compound	symmetry	method	mass per unit volume [g/cm^3]
Al2Ga4Y3	C2/m	ML-r2SCAN	5.28
Al2BeGe2Sb4	R-3m	ML-r2SCAN+rVV10	4.83
RuIn2Na2O6	C2/m	ML-r2SCAN	5.48
Bi4Hg3Mn3As2S18	R3	ML-r2SCAN	5.43
Ra4Y2Cu7O15	Cmmm	ML-r2SCAN	7.57
FrAmTe2	R-3m	ML-r2SCAN+rVV10	7.11
Pt2TiSc2	P4/mbm	ML-r2SCAN	9.5
RuCu2Al7	P4/mnc	ML-r2SCAN	4.72
PdK4As2S8	P-1	ML-r2SCAN+rVV10	2.78
Be2Al4GeSiN8	P1	ML-r2SCAN	3.66
Li2NaAsSe4	I-42m	ML-r2SCAN+rVV10	3.75
Ni24Zn2La6P	Amm2	ML-r2SCAN	8.34